Estimated by a model fitted to DFT

θ-Al2O3, one I atom in place of a host O atom adjacent to a vacancy left by a missing Al atom by estimated HSE06 => E_B (neutral) 9.91 eV
4H-SiC, nearest-neighbor pair of a cobalt atom at an interstitial site and a boron atom occupying a silicon site by ML-predicted HSE06 => neutral complex dissociation energy 3.66 eV
α-quartz SiO2, Ga on O's site next to interstitial K by ML-estimated HSE06 => binding energy for Ga_O(+1) + K_i(+1) → Ga_O–K_i(+2) -0.26 eV
monoclinic ZrO2, calcium substituting for zirconium next to magnesium substituting for zirconium by ML-HSE06 => pair binding energy for a Fermi level at the conduction band's bottom -0.58 eV
zinc-blende GaAs in F-43m, nearest-neighbor pair of an extra, interstitial Cu atom and Te substituting for As by ML-estimated HSE06 => reaction energy gain for Te_As(+1) + Cu_i(-1) → Te_As–Cu_i(0) 0.54 eV
polar orthorhombic HfO2 in Pca2_1, #29, Sr dopant on a Hf site adjacent to a vanadium interstitial by surrogate DFT-HSE06 => binding energy of the complex (Sr_Hf^× + vanadium_i^••• → (Sr_Hf–vanadium_i)^•••, positive means attraction) 0.46 eV
wurtzite ZnO in P63mc, Al on Zn's site next to interstitial N by ML-predicted HSE06 => fixed-charge binding energy (q = +2) -0.53 eV
InGaZnO4 in P2/m, Ca on In's site next to interstitial Li, an ordered alloy by surrogate HSE06 => energy gain upon Ca_In(-1) + Li_i(+1) → Ca_In–Li_i(0) 0.5 eV